Estimated by a model fitted to DFT

Formula  Space group  Case  Functional  Migration barrier [eV]
Au  No. 225  K–vacancy pair moving on the Au sublattice, fcc  ML-estimated r2SCAN meta-GGA  1.43
TiO₂  No. 141  Geᵢ migration, anatase, charge state 0  ML-HSE06 hybrid DFT  1.04
Si₃N₄  No. 176  Crᵢ migration, β-phase, charge state +3  ML-predicted HSE06 hybrid DFT  0.51
BN  No. 216  Auᵢ migration, zinc-blende, charge state +1  ML-predicted HSE06 hybrid DFT  1.25
ZnO  P63mc  In migration by the interstitial mechanism, wurtzite, charge +3  estimated r2SCAN meta-GGA  0.99
TiC  No. 225  Cr–vacancy pair moving on the Ti sublattice, rock-salt  ML-r2SCAN meta-GGA  5.06
CoSi₂  No. 225  Hf–vacancy pair moving on the Co sublattice, fluorite-type  ML-estimated r2SCAN meta-GGA  2.74
AlN  No. 186  Biᵢ migration, wurtzite, charge state +1  ML-estimated HSE06 hybrid DFT  1.44
AlAs  F-43m  Au migration by the interstitial mechanism, zinc-blende, charge +1  ML-r2SCAN meta-GGA  0.49
In₂O₃  No. 206  Ruᵢ migration, bixbyite, charge state +1  ML-predicted HSE06 hybrid DFT  1.31
CdTe  F-43m  S migration by the vacancy mechanism, zinc-blende, on Te's site, paired with a vacancy of Te, charge +2  surrogate r2SCAN meta-GGA  1.14
SnO2  P42/mnm  W migration by the vacancy mechanism, rutile, on Sn's site, paired with a vacancy of Sn, charge -4  ML-predicted r2SCAN meta-GGA  3.63
LiTaO₃  No. 161  Auᵢ migration, rhombohedral, charge state +2  ML-estimated HSE06 hybrid DFT  1.6
Ru  No. 194  Lu–vacancy pair moving on the Ru sublattice, hcp  surrogate r2SCAN meta-GGA  2.68
SiO₂  No. 154  Teᵢ migration, α-quartz, charge state -2  ML-estimated r2SCAN meta-GGA  0.65
WSe₂  No. 194  Crᵢ migration, bulk 2H, charge state +1  surrogate r2SCAN meta-GGA  0.94
NiSi  Pnma  I migration by the vacancy mechanism, orthorhombic, on Ni's site, paired with a vacancy of Ni  surrogate r2SCAN meta-GGA  2.42
ZnTe  No. 216  Moᵢ migration, zinc-blende, charge state +4  ML-predicted HSE06 hybrid DFT  1.5
Si  No. 227  Mnᵢ migration, diamond-cubic, charge state +3  estimated r2SCAN meta-GGA  0.87
Y₂O₃  No. 206  Cl–vacancy pair moving on the O sublattice, bixbyite, charge state -1  surrogate r2SCAN meta-GGA  2.93
SiC  F-43m  Bi migration by the vacancy mechanism, 3C, on Si's site, paired with a vacancy of Si, charge -2  ML-estimated r2SCAN meta-GGA  4.13
CaF₂  No. 225  Y–vacancy pair moving on the Ca sublattice, fluorite-type, charge state -1  estimated r2SCAN meta-GGA  2.34
TaC  No. 225  Ca–vacancy pair moving on the C sublattice, rock-salt  ML-estimated r2SCAN meta-GGA  4.32
WS₂  No. 194  Siᵢ migration, bulk 2H, charge state 0  estimated r2SCAN meta-GGA  1.11